silica with a Co3Al overlayer | ML-r2SCAN (remark: a learned potential made the glass) | work of separation W_sep without relaxation 0.9 J/m^2
crystalline Pt3TaN4 on amorphous ZrO2 with 7 O/nm² between them | ML-r2SCAN (remark: a learned potential made the glass) | work of separation W_sep without relaxation 3.4 J/m^2
zirconia with a Hf3Be overlayer, with 2 O/nm² at the interface | ML-r2SCAN (remark: a learned potential made the glass) | work of separation W_sep without relaxation 4.3 J/m^2
silica with a crystalline NbAuC2 overlayer | ML-r2SCAN (remark: a learned potential made the glass) | work of separation W_sep without relaxation 0.5 J/m^2
hafnium oxide with a Ru3Re overlayer | ML-r2SCAN (remark: a learned potential made the glass) | work of separation W_sep without relaxation 2.1 J/m^2
crystalline ZrTa on amorphous HfSiO4 with 7 O/nm² between them | ML-r2SCAN (remark: a learned potential made the glass) | work of separation W_sep without relaxation 1.8 J/m^2
hafnium silicate with a crystalline RuTc overlayer, with 4.5 O/nm² at the interface | ML-r2SCAN (remark: a learned potential made the glass) | work of separation W_sep without relaxation 1.1 J/m^2
alumina with a crystalline W3MoN4 overlayer, with 7 O/nm² at the interface | ML-r2SCAN (remark: a learned potential made the glass) | work of separation W_sep without relaxation 3.1 J/m^2
hafnium silicate with an IrTl overlayer | ML-r2SCAN (remark: a learned potential made the glass) | work of separation W_sep without relaxation 0.3 J/m^2
alumina with a crystalline Hf3ZrC4 overlayer, with 2 O/nm² at the interface | ML-r2SCAN (remark: a learned potential made the glass) | work of separation W_sep without relaxation 3.3 J/m^2
silica with a Ni3Bi overlayer | ML-r2SCAN (remark: a learned potential made the glass) | work of separation W_sep without relaxation 0.0 J/m^2
zirconia with a crystalline Mo3NbN4 overlayer, with 7 O/nm² at the interface | ML-r2SCAN (remark: a learned potential made the glass) | work of separation W_sep without relaxation 3.8 J/m^2
hafnium oxide with a Mo3Ir overlayer | ML-r2SCAN (remark: a learned potential made the glass) | work of separation W_sep without relaxation 2.9 J/m^2
alumina with a crystalline AgTiC2 overlayer, with 2 O/nm² at the interface | ML-r2SCAN (remark: a learned potential made the glass) | work of separation W_sep without relaxation 2.5 J/m^2
hafnium oxide with a Ta3Zr overlayer, with 2 O/nm² at the interface | ML-r2SCAN (remark: a learned potential made the glass) | work of separation W_sep without relaxation 3.5 J/m^2
AuBa on amorphous HfSiO4 | ML-r2SCAN (remark: a learned potential made the glass) | work of separation W_sep without relaxation 1.8 J/m^2